Values estimated by a neural network for known or invented materials (not calculations).

ML-r2SCAN+rVV10 gives C30H32N2O8 in P-1 a me* of 7.6 m₀.

ML-r2SCAN+rVV10 predicts that C6H2O2Br4 in P21/c has a me* of 3.2 m₀.

ML-DFT (r2SCAN) gives Ga2P2SZn in Cmc21 a me* of 0.37 m₀.

ML-DFT (r2SCAN) gives Ca8O31Ta16 in R-3 a me* of 4.7 m₀.

ML-r2SCAN+rVV10 predicts that LiSrInCl6 in P-31c has a me* of 1.00 m₀.

ML-r2SCAN+rVV10 predicts that Ag2Bi3Br12H in Fmm2 has a me* of 1.95 m₀.

ML-r2SCAN+U predicts that F23K3MgNi4Tl6 in I4/mmm has a me* of 1.57 m₀.

ML-r2SCAN+rVV10 predicts that TaAlH20C14O5 in C2/m has a me* of 10.4 m₀.

ML-DFT (r2SCAN) predicts that Li3O15Pa2Si3Ta in P21/c has a me* of 42 m₀.

ML-DFT (r2SCAN) predicts that Ag2F8H2NZn3 in Cm has a me* of 1.98 m₀.

ML-r2SCAN+rVV10 gives Cl5CsPa in C2/c a me* of 19.5 m₀.

ML-DFT (r2SCAN) predicts that Al3GaGdO18P3Se in P-1 has a me* of 11.0 m₀.

ML-DFT (r2SCAN) predicts that Na10LiCr2P3H18 in P21/c has a me* of 2.56 m₀.

ML-r2SCAN+rVV10 gives HfN2O7 in R-3 a me* of 3.9 m₀.

ML-DFT (r2SCAN) gives Be3Ga3HgIn3Te15Zn2 in Cm a me* of 0.28 m₀.

ML-DFT (r2SCAN) gives Li7BrCl2O2 in P21 a me* of 0.51 m₀.

ML-r2SCAN+rVV10 gives CuO2P in P-1 a me* of 0.92 m₀.

ML-DFT (r2SCAN) predicts that Bi2C4O6 in C2/m has a me* of 2.14 m₀.

ML-DFT (r2SCAN) predicts that Be4O5Sr in Cmm2 has a me* of 0.60 m₀.

ML-DFT (r2SCAN) predicts that BH3InNaO10P2 in C2/c has a me* of 0.55 m₀.

ML-r2SCAN+rVV10 predicts that B6Br4FeH10N2 in Fmm2 has a me* of 18.6 m₀.

ML-HSE06 with spin-orbit coupling where it matters, over all directions gives ZrSiTe4 in Cmc21 a me* of 0.44 m₀.

ML-r2SCAN+rVV10 gives SrLaCuTe3 in P1 a me* of 0.55 m₀.

ML-r2SCAN+U gives CrMo2O8Rb in P-3m1 a me* of 2.49 m₀.